Estimates from a network trained on simulations for real and hypothetical materials (not first-principles results)

ZrOS in P213, F on S's site by ML-r²SCAN with HSE06 band edges (remark: further charges may be stable) → ε(0/+) − E_v 3.5 eV
CaGeSiO5 in C2/c, silicon antisite on the germanium site (SiGe) by ML-r²SCAN with HSE06 band edges (remark: further charges may be stable) → ε(0/+) − E_v 1.1 eV
ordered SrZr0.5Ti0.5O3 in I4/m, antimony dopant on a strontium site (SbSr) by ML-DFT-HSE06 (remark: further charges may be stable) → ε(0/+) − E_v 3.5 eV
ScNbS4 in P2/c, vacant sulfur site (VS) by ML-DD-RSH-CAM (remark: further charges may be stable) → ε(0/+) − E_v 1.4 eV
CaBeSn2As4 in I-4, tin antisite on the calcium site (SnCa) by ML-r²SCAN+rVV10 with HSE06 band edges (remark: further charges may be stable) → ε(0/+) − E_v 0.4 eV
Sr2GeSe4 in Ama2, chlorine dopant on a selenium site (ClSe) by ML-r²SCAN+rVV10 with HSE06 band edges (remark: further charges may be stable) → ε(0/+) − E_v 1.9 eV
ordered Cd0.5Zn0.5GeP2 in I-4, antimony dopant on a germanium site (SbGe) by ML-r²SCAN with HSE06 band edges (remark: further charges may be stable) → ε(0/+) − E_v 1.5 eV
Mg2TaN3 in C2/c, silver dopant on a magnesium site (AgMg) by ML-r²SCAN with HSE06 band edges (remark: further charges may be stable) → ε(0/+) − E_v 0.4 eV
ordered Ga0.75Al0.25P in I-42m, silicon dopant on a gallium site (SiGa) by ML-DFT-HSE06 (remark: further charges may be stable) → ε(0/+) − E_v 2.2 eV
Sc2SnSe4 in Fd-3m, nitrogen dopant on a tin site (NSn) by ML-r²SCAN+rVV10 with HSE06 band edges (remark: further charges may be stable) → ε(0/+) − E_v 0.0 eV
Sr2SiO4 in Imma, Se on Si's site by ML-DFT-HSE06 (remark: further charges may be stable) → ε(0/+) − E_v 1.7 eV
InAl2P3 in Cc, aluminum self-interstitial (Al_i) by ML-DFT-HSE06 (remark: further charges may be stable) → ε(0/+) − E_v 2.3 eV